## cation-ordered rock salt lithium orthoniobate, Nb-on-Li antisite (NbLi)
ML-r2SCAN with HSE06 band edges results
remark: further charges may be stable
acceptor level (0/-) above Ev: 4.44 eV

## strontium magnesium fluoride in Cmc2₁, Li dopant on a Mg site (LiMg)
ML-HSE06 hybrid DFT results
remark: further charges may be stable
acceptor level (0/-) above Ev: 1.32 eV

## ordered Al₂CSe₀.₅S₀.₅ in I4̄, Zn dopant on an Al site (ZnAl)
ML-HSE06 hybrid DFT results
remark: further charges may be stable
acceptor level (0/-) above Ev: 0.82 eV

## ZnAlSbTe in R3m, Pd dopant on an Al site (PdAl)
ML-r2SCAN+rVV10 with HSE06 band edges results
remark: further charges may be stable
acceptor level (0/-) above Ev: 0.66 eV

## InSiSe₃ in P3̄1m, N dopant on a Se site (NSe)
ML-r2SCAN+rVV10 with HSE06 band edges results
remark: further charges may be stable
acceptor level (0/-) above Ev: 0.57 eV

## Cu2CdSiH2S2 in Fmm2, Cu vacancy
ML-r2SCAN with HSE06 band edges results
remark: further charges may be stable
acceptor level (0/-) above Ev: 0.19 eV

## CaBi₂HfO₆ in R3, Ge dopant on a Hf site (GeHf)
ML-r2SCAN with HSE06 band edges results
remark: further charges may be stable
acceptor level (0/-) above Ev: 3.52 eV

## GeSi in F-43m, N on Ge's site
ML-DD-RSH-CAM results
remark: further charges may be stable
acceptor level (0/-) above Ev: 0.62 eV

## zinc germanium arsenide in I4̄2d, O dopant on an As site (OAs)
ML-HSE06 hybrid DFT results
remark: further charges may be stable
acceptor level (0/-) above Ev: 0.47 eV

## M-LiTa₃O₈, H in an interstitial position (Hᵢ)
ML-DD-RSH-CAM results
remark: further charges may be stable
acceptor level (0/-) above Ev: 5.74 eV

## ScBiTe₃ in Pnma, Te-on-Bi antisite (TeBi)
ML-HSE06 hybrid DFT results
remark: further charges may be stable
acceptor level (0/-) above Ev: 0.73 eV

## silicon disulfide in R3m, Ga dopant on a Si site (GaSi)
ML-HSE06 hybrid DFT results
remark: further charges may be stable
acceptor level (0/-) above Ev: 0.44 eV

## MnAl₃₅ON₃₅ in P3m1, Al-on-N antisite (AlN)
ML-r2SCAN with HSE06 band edges results
remark: further charges may be stable
acceptor level (0/-) above Ev: 3.42 eV

## ZrGe₈Si₁₅S₄₈ in P1, vanadium dopant on a Zr site
ML-HSE06 hybrid DFT results
remark: further charges may be stable
acceptor level (0/-) above Ev: 1.31 eV

## Cd3V2O8 in Cmce, Si on V's site
ML-HSE06 hybrid DFT results
remark: further charges may be stable
acceptor level (0/-) above Ev: 0.89 eV

## hafnium diselenide in P3̄m1, Ga dopant on a Hf site (GaHf)
ML-HSE06 hybrid DFT results
remark: further charges may be stable
acceptor level (0/-) above Ev: 0.03 eV

## BeSiAsP in I2₁2₁2₁, C dopant on an As site (CAs)
ML-HSE06 hybrid DFT results
remark: further charges may be stable
acceptor level (0/-) above Ev: 0.05 eV

## Sc₃U₂N₇ in Cmm2, Sn dopant on a N site (SnN)
ML-r2SCAN with HSE06 band edges results
remark: further charges may be stable
acceptor level (0/-) above Ev: 1.32 eV

## Cu2ZnSiSe4 in Pmn21, Li on Zn's site
ML-r2SCAN with HSE06 band edges results
remark: further charges may be stable
acceptor level (0/-) above Ev: 0.06 eV

## Ca3SiO in Imma, N on O's site
ML-HSE06 hybrid DFT results
remark: further charges may be stable
acceptor level (0/-) above Ev: 0.00 eV

## Ga₃AsS₃ in Cm, F dopant on a S site (FS)
ML-HSE06 hybrid DFT results
remark: further charges may be stable
acceptor level (0/-) above Ev: 1.34 eV

## Ge₂SiAs₃ in C2/m, S dopant on an As site (SAs)
ML-r2SCAN+rVV10 with HSE06 band edges results
remark: further charges may be stable
acceptor level (0/-) above Ev: 0.99 eV

## C₁₀H₁₄Cu₂I₂N₄Se₂ in P2₁/c, vacancy on the H sublattice (VH)
ML-DD-RSH-CAM results
remark: further charges may be stable
acceptor level (0/-) above Ev: 3.00 eV

## sodium antimony disulfide in C2/c, N dopant on a S site (NS)
ML-r2SCAN with HSE06 band edges results
remark: further charges may be stable
acceptor level (0/-) above Ev: 0.06 eV

## Cd₃Cu₆Si₅Te₁₂Se₄ in Pmn2₁, Pt dopant on a Cu site (PtCu)
ML-r2SCAN+rVV10 with HSE06 band edges results
remark: further charges may be stable
acceptor level (0/-) above Ev: 0.68 eV

## ZnP2S6 in C2/c, In on Zn's site
ML-r2SCAN with HSE06 band edges results
remark: further charges may be stable
acceptor level (0/-) above Ev: 1.84 eV

## pectolite (NaCa₂Si₃O₈(OH)), Cu dopant on a Ca site (CuCa)
ML-HSE06 hybrid DFT results
remark: further charges may be stable
acceptor level (0/-) above Ev: 3.73 eV

## CuBS₂ in I4̄2d, Be dopant on a B site (BeB)
ML-HSE06 hybrid DFT results
remark: further charges may be stable
acceptor level (0/-) above Ev: 0.09 eV

## orthorhombic calcium fluoride, Li dopant on a Ca site (LiCa)
ML-r2SCAN with HSE06 band edges results
remark: further charges may be stable
acceptor level (0/-) above Ev: 2.31 eV

## C₉H₇VO₄Zn in C2/c, vacancy on the vanadium sublattice (v_V)
ML-HSE06 hybrid DFT results
remark: further charges may be stable
acceptor level (0/-) above Ev: 2.64 eV

## ZnAuF₅ in P1̄, vacancy on the F sublattice (VF)
ML-HSE06 hybrid DFT results
remark: further charges may be stable
acceptor level (0/-) above Ev: 3.67 eV

## Sr2YGaS5 in Cmc21, Ga on Y's site
ML-DD-RSH-CAM results
remark: further charges may be stable
acceptor level (0/-) above Ev: 2.99 eV